Cd(0001)/single-layer MoS$_{2}$ junction; ML-r²SCAN+rVV10 with HSE06 band edges (remark: this method failed a lab check); n-type barrier height: 0.23 eV
Mo(100)/single-layer PdS$_{2}$ junction; ML-r²SCAN+rVV10 with HSE06 band edges (remark: this method failed a lab check); n-type barrier height: 1.30 eV
NiSi$_{2}$(110)/single-layer arsenene junction; ML-r²SCAN+rVV10 with HSE06 band edges (remark: this method failed a lab check); n-type barrier height: 0.68 eV
VTe$_{2}$/single-layer InSe junction; ML-r²SCAN+rVV10 with HSE06 band edges (remark: this method failed a lab check); n-type barrier height: 0.78 eV
HfTe$_{2}$/single-layer WSSe (Se side down) junction; ML-r²SCAN+rVV10 with HSE06 band edges (remark: this method failed a lab check); n-type barrier height: 1.53 eV
monolayer h-BN on Ta2Se; ML-r²SCAN+rVV10 with HSE06 band edges (remark: this method failed a lab check); n-type barrier height: 2.65 eV
ZrSiS/single-layer α-In$_{2}$Se$_{3}$ (octahedral In down) junction; ML-r²SCAN+rVV10 with HSE06 band edges (remark: this method failed a lab check); n-type barrier height: -0.18 eV
monolayer WSSe (S side down) on HfSiS; ML-r²SCAN+rVV10 with HSE06 band edges (remark: this method failed a lab check); n-type barrier height: 0.79 eV
monolayer ZrNCl on Hf(0001); ML-r²SCAN+rVV10 with HSE06 band edges (remark: this method failed a lab check); n-type barrier height: -0.25 eV
Mg(10$\bar{1}$0)/single-layer ZrSe$_{2}$ junction; ML-r²SCAN+rVV10 with HSE06 band edges (remark: this method failed a lab check); n-type barrier height: 0.21 eV
monolayer MoS2 on As(01-12); ML-r²SCAN+rVV10 with HSE06 band edges (remark: this method failed a lab check); n-type barrier height: 0.40 eV
Sc(10$\bar{1}$0)/single-layer antimonene junction; ML-r²SCAN+rVV10 with HSE06 band edges (remark: this method failed a lab check); n-type barrier height: 1.27 eV